Estimates for ideal, clean interfaces

hexagonal MgB2(10-11)/tetragonal AuI(001) interface | ML-r2SCAN+rVV10 (remark: this method failed a lab check: work of separation) | work of interfacial separation 0.4 J m-2
antifluorite Li2O(111)/tetragonal Rb2HgO2(001) interface | ML-r2SCAN+rVV10 | work of interfacial separation 0.3 J m-2
orthorhombic HfSi(210)/orthorhombic CaMnO3(010) interface | ML-r2SCAN+rVV10 (remark: this method failed a lab check: work of separation) | work of interfacial separation 2.9 J m-2
bcc Li(100)/cubic HfRu(100) interface | ML-r2SCAN+rVV10 | work of interfacial separation 2.6 J m-2